Surrogate-model predictions

| formula | space group | case | functional | remark | result |
|---|---|---|---|---|---|
| wurtzite GaN | - | complex of beryllium replacing a gallium atom and a N_i interstitial | surrogate HSE06 | shallow levels aren't counted | energy of the 0/-1 transition above the valence band top 2.65 eV |
| polar orthorhombic HfO2 | Pca21 | nearest-neighbour configuration of Fe on the Hf sublattice and C substituting for O | ML-predicted HSE06 | shallow levels aren't counted | ε(+2/+1) above the valence band maximum 3.23 eV |
| rutile GeO2 | P42/mnm | first-neighbour pair formed by Ca on the Ge sublattice and an empty Ge lattice site | ML-predicted HSE06 | shallow levels aren't counted | ε(-1/-2) − E_V 1.77 eV |
| α-quartz SiO2 | - | Hf_Si-N_i complex | ML-HSE06 | shallow levels aren't counted | 0/-1 ionization level above the VBM 3.76 eV |